# Properties predicted by machine learning for known or invented materials (not calculations)

ML-HSE06 + SOC run on Si0.09375Ge0.90625/Si0.65625Ge0.34375 on Ge(110) (remark: this method failed a lab check) finished: electron barrier from the first layer into the second = -0.23 eV
ML-r2SCAN run on In3O7W(1 3 0) surface (space group Cmcm) finished: adsorption energy of H by r2SCAN = -0.55 eV
ML-r2SCAN+rVV10 run on amorphous Si81Y19 oxynitride with 21% N (remark: a learned potential made the glass) finished: formation energy = -2.68 eV/atom
ML-r2SCAN+rVV10 with HSE06 band edges run on Pm-3m Pd3Sn(110) on Fm-3m BaO(100), fit 2 (remark: this method failed a lab check) finished: electron barrier = 1.34 eV
ML-r2SCAN run on C4IrPa4Si (space group P-6m2) finished: formation energy = -0.61 eV/atom
ML-r2SCAN run on Np7Cr4Ni7Ir8W (space group P-3m1) finished: plasma frequency = 1.62 eV
ML-r2SCAN run on amorphous 84ZrO2–16HfO2 (mol%) (remark: a learned potential made the glass) finished: static dielectric constant = 23.5
ML-r2SCAN+rVV10 run on Al6BiSb4P (space group P65) finished: mean lattice thermal conductivity with one isotope of each element at 300 K by the Boltzmann equation in r2SCAN = 18.3 W/(m K)